Estimated by a model fitted to DFT

When cubic MgPd(100)/orthorhombic Sr₂SnS₄(100) is calculated with surrogate r2SCAN+rVV10 (remark: this method failed a lab check: work of separation), the work of separation is 1.11 J/m².